Estimates for ideal, clean interfaces

{"formula": "Ba(110) deposited on Ta₃N₅(011)", "xc": "surrogate r²SCAN+rVV10", "remark": "this method failed its lab check", "work of separation [J/m²]": 1.97}
{"formula": "trigonal MgCl₂(0001) on rhombohedral Bi₂Te₂S(0001)", "xc": "surrogate r²SCAN+rVV10", "work of separation [J/m²]": 0.18}
{"formula": "orthorhombic KCuO₂(010) on HfO₂(010) [Pbca]", "xc": "surrogate r²SCAN+rVV10", "work of separation [J/m²]": 0.32}
{"formula": "L21 Co₂FeAl(110) on cubic CdTe(110)", "xc": "surrogate r²SCAN+rVV10", "remark": "this method failed a lab check: work of separation", "work of separation [J/m²]": 1.34}
{"formula": "monoclinic CuAl(001) on perovskite LaLuO₃(001)", "xc": "surrogate r²SCAN+rVV10", "remark": "this method failed a lab check: work of separation", "work of separation [J/m²]": 1.83}
{"formula": "Pd(001) deposited on N-ended tungsten carbide-structured TaN(0001)", "xc": "surrogate r²SCAN+rVV10", "remark": "this method has passed no lab check, and failed one on pairs that react", "work of separation [J/m²]": 2.58}
{"formula": "rhombohedral Ge₄As₂Te₇(0001) on ferroelectric orthorhombic HfO₂(100)", "xc": "surrogate r²SCAN+rVV10", "work of separation [J/m²]": 0.41}
{"formula": "monoclinic SrGa₄O₇(100) on zircon-type HfSiO₄(110)", "xc": "surrogate r²SCAN+rVV10", "work of separation [J/m²]": 1.35}
{"formula": "monoclinic TaSb₂(10-1) on trigonal TiSe₂(0001)", "xc": "surrogate r²SCAN+rVV10", "work of separation [J/m²]": 0.33}
{"formula": "fcc Cu(100) on monoclinic Cu₂SiS₃(010)", "xc": "surrogate r²SCAN+rVV10", "remark": "this method failed a lab check: work of separation", "work of separation [J/m²]": 1.55}
{"formula": "C2/m TaTe2(20-1) on C2/m Nb2Se(001)", "xc": "surrogate r²SCAN+rVV10", "work of separation [J/m²]": 0.75}
{"formula": "cubic Co₂MnGa(110) on β-Mg₂Si(111)", "xc": "surrogate r²SCAN+rVV10", "remark": "this method failed a lab check: work of separation", "work of separation [J/m²]": 1.84}
{"formula": "Zr(0001) deposited on SrO(001)", "xc": "surrogate r²SCAN+rVV10", "remark": "this method failed a lab check: a work of adhesion's change between two substrates", "work of separation [J/m²]": 1.43}
{"formula": "P63/mmc CuS(0001) on R-3m YOF(0001)", "xc": "surrogate r²SCAN+rVV10", "remark": "this method failed a lab check: work of separation", "work of separation [J/m²]": 0.54}
{"formula": "α-Al(111) on cubic LaH₂(111)", "xc": "surrogate r²SCAN+rVV10", "work of separation [J/m²]": 1.53}
{"formula": "hexagonal SrPd₅(0001) on trigonal Ta₂C(0001)", "xc": "surrogate r²SCAN+rVV10", "work of separation [J/m²]": 5.46}
{"formula": "Fm-3m Na2Te(110) on Pnma SrGd2O4(001)", "xc": "surrogate r²SCAN+rVV10", "work of separation [J/m²]": 0.65}
{"formula": "cubic HfW₂(111) on tetragonal WSi₂(110)", "xc": "surrogate r²SCAN+rVV10", "work of separation [J/m²]": 5.09}
{"formula": "Pmn21 Cu2CdGeS4(110) on P42/mmc PtS(110)", "xc": "surrogate r²SCAN+rVV10", "work of separation [J/m²]": 0.93}
{"formula": "Fd-3m Bi2Ru2O7(100) on Fm-3m Cu(110)", "xc": "surrogate r²SCAN+rVV10", "work of separation [J/m²]": 2.02}
{"formula": "cubic LaMg(110) on cubic YB₆(110)", "xc": "surrogate r²SCAN+rVV10", "work of separation [J/m²]": 3.42}
{"formula": "orthorhombic Nb₂C(100) on cubic SrMg(110)", "xc": "surrogate r²SCAN+rVV10", "work of separation [J/m²]": 2.13}
{"formula": "cubic TiRu(110) on tetragonal PbF₄(001)", "xc": "surrogate r²SCAN+rVV10", "remark": "this method failed a lab check: work of separation", "work of separation [J/m²]": 6.71}
{"formula": "cubic InP(110) on cubic Rb₂O(111)", "xc": "surrogate r²SCAN+rVV10", "work of separation [J/m²]": 0.34}
{"formula": "tetragonal W₅Si₃(101) on B2 YAg(100)", "xc": "surrogate r²SCAN+rVV10", "work of separation [J/m²]": 3.73}
{"formula": "tetragonal Nb₄N₅(100) on cubic GeTe(100)", "xc": "surrogate r²SCAN+rVV10", "remark": "this method failed a lab check: work of separation", "work of separation [J/m²]": 1.17}
{"formula": "rhombohedral PrAlO₃(11-20) on fluorite-type HgF₂(110)", "xc": "surrogate r²SCAN+rVV10", "work of separation [J/m²]": 2.89}
{"formula": "cubic ScAuSn(110) on rock-salt KH(110)", "xc": "surrogate r²SCAN+rVV10", "work of separation [J/m²]": 0.87}
{"formula": "anti-ThCr2Si2-type La₂BiO₂(101) on NaCl-type ErAs(100)", "xc": "surrogate r²SCAN+rVV10", "work of separation [J/m²]": 0.95}
{"formula": "face-centered cubic Ag(100) on tetragonal BaTiO₃(110)", "xc": "surrogate r²SCAN+rVV10", "remark": "this method failed a lab check: work of separation", "work of separation [J/m²]": 0.79}
{"formula": "orthorhombic PtGe₂(110) on tetragonal HfO₂(100)", "xc": "surrogate r²SCAN+rVV10", "remark": "this method failed a lab check: work of separation", "work of separation [J/m²]": 0.83}
{"formula": "Pb(111) deposited on ZnAl₂O₄(001)", "xc": "surrogate r²SCAN+rVV10", "remark": "this method failed a lab check: a work of adhesion's change between two substrates", "work of separation [J/m²]": 0.45}